Machine-learning estimates, not calculations

According to ML-estimated r²SCAN+rVV10, monoclinic Ga$_2$O$_3$(100) on a cubic CuI(110) substrate has a work of separation of 0.23 J/m².

At the ML-estimated r²SCAN+rVV10 level, antifluorite Rh$_2$P(111) on a monoclinic Ti$_8$Se$_3$(001) substrate shows a work of separation of 3.23 J/m².

According to ML-estimated r²SCAN+rVV10, bcc V(110) on an AlB2-type YSi$_2$(10-10) substrate has a work of separation of 3.9 J/m².

According to ML-estimated r²SCAN+rVV10, hexagonal Hf(10-11) on a cubic Cu$_3$NbS$_4$(110) substrate (remark: this method failed a lab check: work of separation) has a work of separation of 2.49 J/m².

At the ML-estimated r²SCAN+rVV10 level, I4/mmm SrGa4(101) on Pnma ScAlO3(001) (remark: this method failed a lab check: work of separation) shows a work of separation of 0.88 J/m².

At the ML-estimated r²SCAN+rVV10 level, orthorhombic Ti$_6$Ge$_5$(110) on an α-V$_2$C(110) substrate shows a work of separation of 4.39 J/m².

At the ML-estimated r²SCAN+rVV10 level, cubic LaPt$_2$(100) on a CsCl-type PrCd(110) substrate shows a work of separation of 2.47 J/m².

According to ML-estimated r²SCAN+rVV10, orthorhombic Pd$_7$Se$_4$(010) on a bcc K(100) substrate has a work of separation of 1.42 J/m².

At the ML-estimated r²SCAN+rVV10 level, hexagonal Ru(0001) on an orthorhombic RuSb$_2$(101) substrate (remark: this method failed a lab check: work of separation) shows a work of separation of 2.97 J/m².

At the ML-estimated r²SCAN+rVV10 level, trigonal TiTe$_2$(0001) on a hexagonal AuSn(0001) substrate shows a work of separation of 0.88 J/m².

According to ML-estimated r²SCAN+rVV10, P4132 Ta3Al2C(110) on R-3m BaGeF6(01-12) (remark: this method failed a lab check: work of separation) has a work of separation of 1.28 J/m².

According to ML-estimated r²SCAN+rVV10, hexagonal LaSeF(10-12) on a tetragonal BaTiO$_3$(110) substrate has a work of separation of 1.49 J/m².

According to ML-estimated r²SCAN+rVV10, tetragonal AlGaAs$_2$(100) [zincblende (110)] on a chalcopyrite MgGeP$_2$(001) substrate has a work of separation of 1.6 J/m².

According to ML-estimated r²SCAN+rVV10, B2 HoRh(110) on an orthorhombic BaSiO$_3$(001) substrate (remark: this method failed a lab check: work of separation) has a work of separation of 1.26 J/m².

At the ML-estimated r²SCAN+rVV10 level, bcc Mo(110) on a tetragonal K$_2$PdCl$_4$(100) substrate (remark: this method failed a lab check: work of separation) shows a work of separation of 0.98 J/m².

According to ML-estimated r²SCAN+rVV10, cuprite Cu$_2$O(110) on a rhombohedral Ba$_2$BiSbO$_6$(10-14) substrate has a work of separation of 0.95 J/m².

At the ML-estimated r²SCAN+rVV10 level, La(001)/BaO(110) (rock salt type) (remark: this method failed a lab check: a work of adhesion's change between two substrates) shows a work of separation of 1.44 J/m².

According to ML-estimated r²SCAN+rVV10, Pnma FeB(001) on Pnnm FeP2(101) (remark: this method failed a lab check: work of separation) has a work of separation of 3.21 J/m².

According to ML-estimated r²SCAN+rVV10, R-3c AlF3(01-12) on Fd-3m Ge(111) has a work of separation of 0.63 J/m².

At the ML-estimated r²SCAN+rVV10 level, rhombohedral NaYS$_2$(10-14) on an orthorhombic Ag$_2$SO$_4$(011) substrate shows a work of separation of 1.05 J/m².

According to ML-estimated r²SCAN+rVV10, fcc Rh(111) on a cubic SrTiO$_3$(100) substrate (remark: this method failed a lab check: work of separation) has a work of separation of 1.72 J/m².

According to ML-estimated r²SCAN+rVV10, P63/mcm Hf5Ge3(10-10) on P-62m CaP(10-10) (remark: this method failed a lab check: work of separation) has a work of separation of 3.2 J/m².

According to ML-estimated r²SCAN+rVV10, B$_{27}$-TiB(001) on a hexagonal Ru(10-10) substrate has a work of separation of 5.35 J/m².

According to ML-estimated r²SCAN+rVV10, orthorhombic Ag$_2$SO$_4$(111) on a tetragonal BiOI(001) substrate has a work of separation of 0.39 J/m².